Surrogate-model predictions

hafnium oxide (110) [Pca21] on iron diarsenide (010) [Pnnm] | ML-r2SCAN+rVV10 | work of separation 0.87 J/m^2